Surrogate-model predictions

Crystal  Space group  System  Theory  Remark  Result
h-BN  P63/mmc  Cu on B's site next to Sr on B's site  ML-HSE06 hybrid DFT  shallow levels aren't counted  ε(0/-1) − E$_v$ 2.15 eV
rhombohedral AlLaO$_3$  R$\bar{3}$c  N$_{O}$–C$_{O}$ complex  surrogate HSE06 hybrid DFT  shallow levels aren't counted  ε(+7/+5) − E$_v$ 0.38 eV
AlN  -  Na$_{Al}$–As$_{N}$ complex  surrogate HSE06 hybrid DFT  shallow levels aren't counted  ε(-1/-2) − E$_v$ 3.05 eV
2H-WSe2  P63/mmc  In on W's site next to Mo on W's site  ML-HSE06 hybrid DFT  shallow levels aren't counted  ε(0/-1) − E$_v$ 0.25 eV
monoclinic Ga$_2$O$_3$  -  Nb$_{Ga}$–Be$_{Ga}$ complex  estimated HSE06 hybrid DFT  shallow levels aren't counted  ε(+1/0) − E$_v$ 3.28 eV
sapphire (Al$_2$O$_3$)  -  P$_{O}$–N$_{O}$ complex  ML-predicted HSE06 hybrid DFT  shallow levels aren't counted  ε(-1/-2) − E$_v$ 4.34 eV
orthorhombic HfO$_2$  Pca2$_1$  Be$_{i}$–F$_{O}$ complex  estimated HSE06 hybrid DFT  shallow levels aren't counted  ε(+1/-1) − E$_v$ 5.14 eV
GaP  -  O$_{i}$–V$_{Ga}$ complex  ML-HSE06 hybrid DFT  shallow levels aren't counted  ε(-2/-3) − E$_v$ 1.46 eV
ZnO  -  V$_{O}$–Be$_{Zn}$ complex  ML-estimated HSE06 hybrid DFT  shallow levels aren't counted  ε(+2/0) − E$_v$ 2.05 eV
GaN  -  O$_{i}$–Cd$_{Ga}$ complex  ML-estimated HSE06 hybrid DFT  shallow levels aren't counted  ε(-1/-3) − E$_v$ 3.01 eV
InP  -  V$_{In}$–B$_{In}$ complex  surrogate HSE06 hybrid DFT  shallow levels aren't counted  ε(0/-1) − E$_v$ 0.58 eV
diamond-cubic Ge  Fd-3m  Pt on Ge's site next to Sr on Ge's site  surrogate HSE06 hybrid DFT  shallow levels aren't counted  ε(0/-1) − E$_v$ 0.46 eV
Si  -  Be$_{i}$–Pt$_{Si}$ complex  estimated HSE06 hybrid DFT  shallow levels aren't counted  ε(+2/+1) − E$_v$ 0.16 eV
AlAs  -  Cl$_{i}$–Cl$_{i}$ complex  ML-predicted HSE06 hybrid DFT  shallow levels aren't counted  ε(+2/0) − E$_v$ 0.77 eV
4H-SiC  P6$_3$mc  Zr$_{C}$–Si$_{C}$ complex  ML-predicted HSE06 hybrid DFT  shallow levels aren't counted  ε(+2/+1) − E$_v$ 1.07 eV
HfZrO4  Pc  In on Zr's site next to interstitial Be, an ordered alloy  ML-HSE06 hybrid DFT  shallow levels aren't counted  ε(+2/+1) − E$_v$ 0.35 eV
cubic Y$_2$O$_3$  Ia$\bar{3}$  Na$_{i}$–N$_{O}$ complex  ML-predicted HSE06 hybrid DFT  shallow levels aren't counted  ε(+3/+1) − E$_v$ 1.49 eV
alpha-quartz SiO2  P3221  As on Si's site next to interstitial K  ML-predicted HSE06 hybrid DFT  shallow levels aren't counted  ε(+2/+1) − E$_v$ 2.9 eV
zinc-blende GaAs  F-43m  W on Ga's site next to interstitial Li  ML-estimated HSE06 hybrid DFT  shallow levels aren't counted  ε(+3/+2) − E$_v$ 0.06 eV
Si2N2O  Cmc21  Ga on Si's site next to interstitial C  ML-HSE06 hybrid DFT  shallow levels aren't counted  ε(-1/-3) − E$_v$ 5.14 eV
cubic Sc2O3  Ia-3  As on Sc's site next to Be on Sc's site  surrogate HSE06 hybrid DFT  shallow levels aren't counted  ε(+3/+2) − E$_v$ 0.5 eV
monoclinic ZrO$_2$  P2$_1$/c  S$_{O}$–Fe$_{Zr}$ complex  ML-predicted HSE06 hybrid DFT  shallow levels aren't counted  ε(+1/-1) − E$_v$ 2.3 eV
hexagonal La$_2$O$_3$  -  Fe$_{i}$–F$_{O}$ complex  estimated HSE06 hybrid DFT  shallow levels aren't counted  ε(+2/+1) − E$_v$ 3.23 eV
C  Fd-3m  interstitial H next to interstitial N  ML-estimated HSE06 hybrid DFT  shallow levels aren't counted  ε(0/-1) − E$_v$ 4.67 eV
β-Si$_3$N$_4$  P6$_3$/m  Al$_{Si}$–Al$_{Si}$ complex  ML-HSE06 hybrid DFT  shallow levels aren't counted  ε(+1/0) − E$_v$ 0.02 eV
2H-MoS2  P63/mmc  B on Mo's site next to Se on S's site  ML-predicted HSE06 hybrid DFT  shallow levels aren't counted  ε(-1/-2) − E$_v$ 0.69 eV
c-In$_2$O$_3$  -  V$_{O}$–Mo$_{In}$ complex  ML-predicted HSE06 hybrid DFT  shallow levels aren't counted  ε(+2/+1) − E$_v$ 2.16 eV
CdTe  -  V$_{Cd}$–Ni$_{Cd}$ complex  ML-estimated HSE06 hybrid DFT  shallow levels aren't counted  ε(0/-2) − E$_v$ 0.59 eV
ceria (CeO$_2$)  -  K$_{i}$–Zr$_{Ce}$ complex  ML-HSE06 hybrid DFT  shallow levels aren't counted  ε(+2/+1) − E$_v$ 0.64 eV
MgO  -  V$_{Mg}$–Zr$_{Mg}$ complex  estimated HSE06 hybrid DFT  shallow levels aren't counted  ε(-1/-2) − E$_v$ 6.38 eV